Properties predicted by machine learning for possibly hypothetical materials (not simulated directly)

| Formula | Symmetry | Theory | Effective mass of electrons [m0] |
|---|---|---|---|
| NiNbF8 | P-1 | ML-r²SCAN+rVV10 | 10.8 |
| La5Ag5Te4P6Se30 | Cmc2_1 | ML-r²SCAN+rVV10 | 1.41 |
| C10H8N6O7 | P-1 | ML-r²SCAN+rVV10 | 8.2 |
| BeB12H12 | R-3m | ML-DFT-r2SCAN | 0.96 |